Estimates, from a fitted model

# ML-estimated heat conductivity [W/(m K)]; ML-estimated mean atomic volume [Å³]; ML-estimated bulk modulus [gigapascals]
Ca$_4$GdAl$_3$O$_{10}$: 2.09 13.0 120
La6Zn23Sb: 12.7 19.8 71
Ba5Ti3In4O17: 2.40 14.1 130
Li$_{10}$ZnAs$_4$: 3.29 16.0 36
CsLiSe: 1.00 29 21
MgIrF$_5$: 2.93 12.4 50
Al$_6$Ni$_{32}$S$_{21}$: 3.96 13.7 130
LiY$_{0.7}$Lu$_{0.3}$F$_4$: 4.32 11.8 80
MnAu$_2$(SO$_4$)$_4$: 2.74 13.8 27
Al$_7$Sb$_2$P$_5$: 17.6 23 80
RbNi$_2$S$_2$: 4.12 19.7 40
Ca9Sr4Bi9: 2.02 36 31
CuBiSe$_{0.25}$S$_{0.75}$Cl$_2$: 0.66 22 43
Sn0.88Ge0.12Te: 1.47 31 37
RbPb$_2$Cl$_5$: 0.472 29 19
K$_3$La$_3$Lu$_4$W$_6$O$_{30}$: 2.28 13.6 110
Re(SO$_4$)$_2$: 4.23 14.3 22
Ga2Co: 34.8 14.3 130
SrAg2SnSe4: 0.494 27 37
Lu1.98Si0.02O3: 8.8 14.0 160
SrBiPbSe$_3$F: 0.67 26 43
PdBr: 8.1 23 32
Cd$_2$Ge (Fm$\bar{3}$m, no. 225): 17.6 23 59
MnFeSb: 6.4 16.9 73